Learned estimates of DFT results for materials that may not exist.

ML-DFT (r2SCAN) run on Rh4Cd3TlMg3 (P6_3/mmc) finished: elastic constant (C33) = 155 GPa
ML-r²SCAN+rVV10 run on Y8TePt10Se2 (P4/nmm) finished: elastic constant (C33) = 115 GPa
ML-DFT (r2SCAN) run on Zr3ScY2N6 (C2/m) finished: elastic constant (C33) = 425 GPa
ML-r²SCAN+rVV10 run on RaP (P-62m) finished: elastic constant (C33) = 57 GPa
ML-DFT (r2SCAN) run on InSc2Hf9O18 (R3m) finished: elastic constant (C33) = 184 GPa
ML-DFT (r2SCAN) run on YFeN2 (P3121) finished: elastic constant (C33) = 243 GPa
ML-r²SCAN+rVV10 run on O24H20N4 (P-1) finished: elastic constant (C33) = 38 GPa
ML-DFT (r2SCAN) run on Cu2CoLa8 (C2/m) finished: elastic constant (C33) = 47 GPa
ML-DFT (r2SCAN) run on CsNb5S8 (C2/m) finished: elastic constant (C33) = 132 GPa
ML-DFT (r2SCAN) run on Pt3FeLa2P4 (P-4m2) finished: elastic constant (C33) = 213 GPa
ML-DFT (r2SCAN) run on LiUO6V (P-1) finished: elastic constant (C33) = 82 GPa
ML-DFT (r2SCAN) run on Sc2Zn15In2 (R-3m) finished: elastic constant (C33) = 169 GPa
ML-DFT (r2SCAN) run on Al5AuZn4 (R-3m) finished: elastic constant (C33) = 152 GPa
ML-r²SCAN+U run on CrZnLiF6 (P-31c) finished: elastic constant (C33) = 116 GPa
ML-DFT (r2SCAN) run on Ga4Sr3 (Immm) finished: elastic constant (C33) = 71 GPa
ML-DFT (r2SCAN) run on Pr2Pt2In (P4/mbm) finished: elastic constant (C33) = 129 GPa
ML-DFT (r2SCAN) run on Cu2Ni7Pr3 (R-3m) finished: elastic constant (C33) = 199 GPa
ML-DFT (r2SCAN) run on Zr2HfThN4 (R3m) finished: elastic constant (C33) = 400 GPa
ML-DFT (r2SCAN) run on Ca2PtZn3 (R-3m) finished: elastic constant (C33) = 134 GPa
ML-DFT (r2SCAN) run on ordered Sn0.5Si0.5F3 (R-3m) finished: elastic constant (C33) = 97 GPa
ML-r²SCAN+rVV10 run on Sr8P5S (I-4) finished: elastic constant (C33) = 90 GPa
ML-r²SCAN+rVV10 run on ScBaS2Xe2F7 (R3) finished: elastic constant (C33) = 41 GPa
ML-DFT (r2SCAN) run on Pt9Ca2Ba (R-3m) finished: elastic constant (C33) = 259 GPa
ML-r²SCAN+rVV10 and r²SCAN run on Ga2Cd3Se6 (R3) finished: elastic constant (C33) = 66 GPa
ML-DFT (r2SCAN) run on Pd2CuTa3YLa (P2_1/c) finished: elastic constant (C33) = 160 GPa
ML-DFT (r2SCAN) run on SnInRh (I4/mmm) finished: elastic constant (C33) = 178 GPa
ML-DFT (r2SCAN) run on Pt3Co2Ga5Y3Ca2 (Pmmm) finished: elastic constant (C33) = 135 GPa
ML-r²SCAN+rVV10 run on C6H16Cl2In2Sn (P-1) finished: elastic constant (C33) = 14 GPa
ML-DFT (r2SCAN) run on TeO3 (P2_12_12_1) finished: elastic constant (C33) = 192 GPa
ML-DFT (r2SCAN) run on RhZn2AlMg3Sr4 (Pm) finished: elastic constant (C33) = 47 GPa
ML-DFT (r2SCAN) run on La3Ga5Sb2Pt6 (Immm) finished: elastic constant (C33) = 171 GPa
ML-DFT (r2SCAN) run on Ta2CdSr3O9 (P-3m1) finished: elastic constant (C33) = 249 GPa